Re solute in Al at 400 K
functional: ML-DFT-r2SCAN
free energy of grain boundary segregation: -0.31 eV